amorphous niobium boron oxide (Nb0.8B0.2O2.3) by ML-r2SCAN with HSE06's shift (remark: a learned potential made the glass; this method failed a lab check) → predicted Tauc band gap 4.2 eV